| formula | symmetry | theory | Young's modulus [GPa] |
|---|---|---|---|
| AgSbSnO6 | P-31c, no. 163 | ML-r²SCAN | 140 |
| NiAg18Te2Pt3 | I4/m | ML-r²SCAN+rVV10 | 81 |
| AuNi8Fe8F | I4mm, no. 107 | ML-r²SCAN | 161 |
| Sr2SnS4 | Ama2 | ML-r²SCAN+rVV10 | 48 |